Estimates for ideal, clean interfaces

| Formula | Functional | Remark | Work of separation W_sep [J/m²] |
|---|---|---|---|
| rhombohedral PdCoO2 (0001)/bcc W (100) | surrogate r²SCAN+rVV10 | - | 5.82 |
| P6322 Ni3N(11-21) on Pnma BaCl2(001) | surrogate r²SCAN+rVV10 | this method failed a lab check: work of separation | 0.73 |
| Ba (110) in contact with Mo2N (100) | surrogate r²SCAN+rVV10 | this method has passed no lab check, and failed one on pairs that react | 1.69 |
| tetragonal Ni2B (110)/cubic BaSnO3 (110) | surrogate r²SCAN+rVV10 | this method failed a lab check: work of separation | 2.31 |
| orthorhombic NiGe (001)/rhombohedral PdCoO2 (01-15) | surrogate r²SCAN+rVV10 | - | 2.85 |
| fcc Pt (111)/orthorhombic FeSe2 (010) | surrogate r²SCAN+rVV10 | this method failed a lab check: work of separation | 2.02 |
| Pnma SrRuO3(100) on Pnma LaScO3(100) | surrogate r²SCAN+rVV10 | this method failed a lab check: work of separation | 3.3 |
| C2/m NbSb2(20-1) on R-3 Mo3Te4(10-11) | surrogate r²SCAN+rVV10 | - | 0.69 |
| CsCl-type LiTl (110)/cubic CdS (100) | surrogate r²SCAN+rVV10 | this method failed a lab check: work of separation | 1.04 |
| P-3m1 TiTe2(0001) on P42/mnm TiO2(100) | surrogate r²SCAN+rVV10 | this method failed a lab check: work of separation | 0.22 |
| CsCl-type LiTl (100)/tetragonal BiOBr (001) | surrogate r²SCAN+rVV10 | this method failed a lab check: work of separation | 0.74 |
| Pt (111) in contact with Li3PO4 (110) | surrogate r²SCAN+rVV10 | this method failed a lab check: a work of adhesion's change between two substrates | 0.69 |
| P-62m Pt2Ge(10-10) on Pm-3n Mo3Ga(110) | surrogate r²SCAN+rVV10 | - | 4.67 |
| B2 HoMg (100)/β-Mo2N (001) | surrogate r²SCAN+rVV10 | - | 3.05 |
| R3c BiFeO3(11-20) on Fm-3m LiBr(110) | surrogate r²SCAN+rVV10 | - | 1.05 |
| cubic ZrMo2 (110)/hexagonal TaB2 (0001) | surrogate r²SCAN+rVV10 | - | 5.03 |
| cubic Co2MnSi (110)/tetragonal Ta3B2 (100) | surrogate r²SCAN+rVV10 | - | 4.26 |
| P21/c MoO2(10-1) on I4/mmm TiAl3(112) | surrogate r²SCAN+rVV10 | - | 2.69 |
| hexagonal LaCu2 (10-11)/hexagonal Mg (10-10) | surrogate r²SCAN+rVV10 | - | 1.8 |
| F-43m HfPdSn(100) on P42/mnm MgF2(110) | surrogate r²SCAN+rVV10 | - | 0.78 |
| hexagonal Zn (0001)/orthorhombic MoP2 (010) | surrogate r²SCAN+rVV10 | - | 1.03 |
| rhombohedral LaCuO2 (01-12)/orthorhombic Cu2CdGeS4 (010) | surrogate r²SCAN+rVV10 | - | 0.71 |
| Rh(001) on N-ended TaN(10−12) (tungsten carbide structure) | surrogate r²SCAN+rVV10 | this method has passed no lab check, and failed one on pairs that react | 3.04 |
| Fd-3m ZrW2(111) on Pnnm CrB4(001) | surrogate r²SCAN+rVV10 | - | 5.64 |
| tetragonal FePd (101)/fcc Pt (100) | surrogate r²SCAN+rVV10 | - | 4.2 |
| orthorhombic Na2PtO2 (011)/hexagonal AlN (0001)B | surrogate r²SCAN+rVV10 | - | 2.21 |
| P21/m MoTe2(001) on Fm-3m Al(111) | surrogate r²SCAN+rVV10 | - | 0.54 |
| rhombohedral RbLuO2 (0001)/orthorhombic SrZnO2 (100) | surrogate r²SCAN+rVV10 | - | 0.47 |
| tetragonal HfH2 (101)/fcc Co (100) | surrogate r²SCAN+rVV10 | - | 3.54 |
| L21 Co2FeAl (111)/cubic LaPb3 (111) | surrogate r²SCAN+rVV10 | - | 2.44 |
| tetragonal CdSiAs2 (101)/trigonal BaZnO2 (10-12) | surrogate r²SCAN+rVV10 | - | 1.25 |
| fcc Al (111)/Chevrel-phase Mo3Te4 (01-12) | surrogate r²SCAN+rVV10 | - | 0.68 |